| Compound | Space group | System | Method | Impurity solution energy relative to its pure element [eV] |
|---|---|---|---|---|
| α-Ta | - | dilute Mg impurity | ML-r2SCAN meta-GGA | 1.17 |
| body-centered cubic Al | - | dilute Bi impurity | ML-r2SCAN meta-GGA | 1.87 |
| In | I4/mmm | dilute Ti solute | ML-r2SCAN meta-GGA | 0.28 |
| cubic P | Fm-3m, No. 225 | dilute Sn impurity | ML-r2SCAN meta-GGA | 0.59 |
| face-centered cubic Au | - | dilute S impurity | ML-r2SCAN meta-GGA | 1.44 |
| cubic Mo | Im-3m, No. 229 | dilute Sn impurity | ML-r2SCAN meta-GGA | 0.58 |
| hexagonal Ag | P6_3/mmc, No. 194 | dilute Se impurity | ML-r2SCAN meta-GGA | 0.10 |
| W | Pm-3n | dilute Sc solute | ML-r2SCAN meta-GGA | 0.52 |
| hexagonal Ti | P6_3/mmc, No. 194 | dilute Au impurity | ML-r2SCAN meta-GGA | -0.86 |
| cubic Pd | Fm-3m, No. 225 | dilute Sn impurity | ML-r2SCAN meta-GGA | -2.04 |
| Re | P63/mmc | dilute Si solute | ML-r2SCAN meta-GGA | 0.02 |
| face-centered cubic Pt | - | dilute Bi impurity | ML-r2SCAN meta-GGA | 0.38 |
| fcc Cu | - | dilute Pt impurity | ML-r2SCAN meta-GGA | -0.59 |
| bcc Nb | - | dilute Ta impurity | ML-r2SCAN meta-GGA | -0.01 |
| hexagonal Rh | P6_3/mmc, No. 194 | dilute Pt impurity | ML-r2SCAN meta-GGA | -0.08 |